Machine-learning estimates, not calculations

Task: estimate the estimated r2SCAN+rVV10 result for V(110) on WO₃(010) (remark: this method failed a lab check: a work of adhesion's change between two substrates).
Answer: work of separation 2.99 J/m²

Q: What does estimated r2SCAN+rVV10 give for Pmmn RuB2(110) on Im-3m Ta(100)?
A: The work of separation is 4.94 J/m².

Q: What does estimated r2SCAN+rVV10 give for B35 CoSn(10-10)/hexagonal Ti₂AlC(0001)?
A: The work of separation is 4.33 J/m².

Task: estimate the estimated r2SCAN+rVV10 result for P213 CoSi(110) on P63/mmc Ru(10-10).
Answer: work of separation 4.49 J/m²

Q: What does estimated r2SCAN+rVV10 give for P-3m1 Ti2O(01-11) on Fm-3m Al(100)?
A: The work of separation is 2.67 J/m².

Q: What does estimated r2SCAN+rVV10 give for cubic HoTl(111)/B2 NdHg(111)?
A: The work of separation is 2.33 J/m².

Q: What does estimated r2SCAN+rVV10 give for hexagonal BeO(11-20)/foordite SnNb₂O₆(100)?
A: The work of separation is 0.21 J/m².

Task: estimate the estimated r2SCAN+rVV10 result for half-Heusler NbFeSb(110)/B1 KI(110).
Answer: work of separation 0.68 J/m²

Task: estimate the estimated r2SCAN+rVV10 result for hexagonal NiAs(10-10)/orthorhombic HfSi(210).
Answer: work of separation 1.9 J/m²

Task: estimate the estimated r2SCAN+rVV10 result for cubic ZrRh₃(100)/antiferroelectric PbZrO₃(100) (remark: this method failed a lab check: work of separation).
Answer: work of separation 1.43 J/m²

Task: estimate the estimated r2SCAN+rVV10 result for Ia-3 Dy2O3(110) on Fm-3m LiCl(100).
Answer: work of separation 0.69 J/m²

Q: What does estimated r2SCAN+rVV10 give for tetragonal K₂UO₄(001)/cubic RbCl(100)?
A: The work of separation is 0.23 J/m².

Q: What does estimated r2SCAN+rVV10 give for Cmcm CaSO4(100) on P-3m1 SrZn2P2(0001)?
A: The work of separation is 0.38 J/m².

Q: What does estimated r2SCAN+rVV10 give for P63/mmc Ti2InN(0001) on P4/nmm CaHI(001) (remark: this method failed a lab check: work of separation)?
A: The work of separation is 0.45 J/m².

Task: estimate the estimated r2SCAN+rVV10 result for tetragonal Cr₅B₃(001)/tetragonal BaWO₄(001) (remark: this method failed a lab check: work of separation).
Answer: work of separation 1.86 J/m²

Q: What does estimated r2SCAN+rVV10 give for cubic SrCl₂(111)/orthorhombic FeP₂(010)?
A: The work of separation is 0.29 J/m².